Estimates from a network trained on simulations (not first-principles results):

We ran ML-r2SCAN with HSE06 band edges on Mo3Si on β-Ga2O3(001) (remark: this method failed a lab check) and found that its electron barrier is 0.39 eV. We ran an ML model of a dielectric-dependent hybrid + SOC on the NaSb0.75Ta0.25O3/Ag0.5K0.5NbO3 heterojunction (substrate: La0.5Bi0.5ScO3(001)) (remark: this method failed a lab check) and found that its hole barrier from the first layer into the second is -0.80 eV. We ran ML-r²SCAN on CsTlBr4 in Pnma and found that its electronic permittivity by r2SCAN is 3.33. We ran ML-r²SCAN on Ca4Ta4MnGaNi5 in Pmm2 and found that its estimated band gap is 0.00 eV. We ran ML-HSE06 on a learned potential's paths on Fe vacancy diffusion in Mn3FeO8 in P63mc, no. 186 (ion charge: 2, path: the easiest) and found that its migration barrier is 1.84 eV. When bilayer MnAs2Te4 is calculated with ML-r2SCAN+rVV10 (remark: this method failed a lab check), the work of separation is 0.332 J/m². We ran ML-HSE06 on Sb5O7Cl in P-62c, no. 190 and found that its estimated band gap is 3.93 eV. We ran ML-r2SCAN+rVV10 on ordered Ba0.5Ca0.5Te in P-421m, no. 113 (remark: without LO-TO splitting) and found that its highest zone-center phonon frequency is 175 cm-1. When the N vacancy in Zn2GaAsN4 in I-4, no. 82 is calculated with ML-r2SCAN with HSE06 band edges (remark: further charges may be stable), the transition level above valence band (+1/0) is 2.24 eV. When BaAgSb(0001) on Sr2Si(001) is calculated with ML-r2SCAN+rVV10 with HSE06 band edges, the valence offset (film less substrate) is 0.26 eV. When a Na substitutional on Te in Ag3TaTe2S2 in Cmm2, no. 35 is calculated with ML-r2SCAN+rVV10 with HSE06 band edges (remark: further charges may be stable), the transition level above valence band (0/-1) is 1.11 eV. We ran ML-r2SCAN with HSE06 band edges on a Se antisite on the N site in La5O2NSe4 in C2/m, no. 12 (growth conditions most conducive to defect formation) (remark: further charges may be stable) and found that its formation energy with Fermi level in mid gap is 0.68 eV.